Estimates from a network trained on simulations:

[ML-r²SCAN+rVV10] a-Ge5Se84Si11 (remark: a learned potential made the glass): Young's modulus = 11.8 GPa
[ML-r²SCAN+rVV10] amorphous Ge35Sb9Te56 (remark: a learned potential made the glass): Young's modulus = 25.3 GPa
[ML-r²SCAN+rVV10] a-Al0.58Ta0.22Mg0.16Te0.04O1.66 (remark: a learned potential made the glass): Young's modulus = 128 GPa
[ML-r²SCAN+rVV10] a-Ta0.8B0.12Al0.08O2.3 (remark: a learned potential made the glass): Young's modulus = 87 GPa
[ML-r²SCAN+rVV10] a-In15S36Se49 (remark: a learned potential made the glass): Young's modulus = 18.0 GPa
[ML-r²SCAN+rVV10] a-Al0.36Sn0.25In0.2Zr0.19O1.72 (remark: a learned potential made the glass): Young's modulus = 134 GPa
[ML-r2SCAN meta-GGA] Fe16Ge15Sc17Zr52 amorphous alloy (remark: a learned potential made the glass; the modulus is about 15% above a fully relaxed glass's): Young's modulus = 80 GPa
[ML-r²SCAN+rVV10] amorphous Ge22Sb20Se52Te6 (remark: a learned potential made the glass): Young's modulus = 20.2 GPa
[ML-r²SCAN+rVV10] a-Hf0.59Sr0.24Ti0.17O1.76 (remark: a learned potential made the glass): Young's modulus = 110 GPa
[ML-r²SCAN+rVV10] amorphous B57Nb29La14 oxide (remark: a learned potential made the glass): Young's modulus = 58 GPa
[ML-r²SCAN+rVV10] a-Al0.61Si0.21Hf0.18O1.695 (remark: a learned potential made the glass): Young's modulus = 131 GPa
[ML-r²SCAN+rVV10] a-Si0.65B0.27Ba0.08O1.785 (remark: a learned potential made the glass): Young's modulus = 47.6 GPa
[ML-r²SCAN+rVV10] amorphous C55Si35H10 at 2.129 g/cm³ (remark: a learned potential made the glass): Young's modulus = 158 GPa
[ML-r²SCAN+rVV10] a-Ge6S52Se42 (remark: a learned potential made the glass): Young's modulus = 10.6 GPa
[ML-r2SCAN meta-GGA] B11Fe67La10Ti12 amorphous alloy (remark: a learned potential made the glass; the modulus is about 15% above a fully relaxed glass's): Young's modulus = 98 GPa
[ML-r²SCAN+rVV10] a-SiTiOxNy (Si:Ti = 86:14, O:N = 75:25) (remark: a learned potential made the glass): Young's modulus = 105 GPa
[ML-r²SCAN+rVV10] a-Hf84S16 (remark: a learned potential made the glass): Young's modulus = 107 GPa
[ML-r²SCAN+rVV10] a-Ga0.57Ta0.29Hf0.14O1.86 (remark: a learned potential made the glass): Young's modulus = 104 GPa
[ML-r²SCAN+rVV10] a-Ge0.92Ca0.08O1.92 (remark: a learned potential made the glass): Young's modulus = 50.0 GPa
[ML-r²SCAN+rVV10] a-Sn0.54Hf0.32Si0.14O2 (remark: a learned potential made the glass): Young's modulus = 122 GPa
[ML-r²SCAN+rVV10] Ga83P5Sb12 amorphous alloy (remark: a learned potential made the glass): Young's modulus = 66 GPa
[ML-r2SCAN meta-GGA] amorphous Fe61Ba24W8Zr7 (remark: a learned potential made the glass; the modulus is about 15% above a fully relaxed glass's): Young's modulus = 40.7 GPa
[ML-r²SCAN+rVV10] a-Ca0.48Al0.28Si0.24O1.38 (remark: a learned potential made the glass): Young's modulus = 81 GPa
[ML-r²SCAN+rVV10] amorphous Hf84B16 oxynitride with 37% N (remark: a learned potential made the glass): Young's modulus = 153 GPa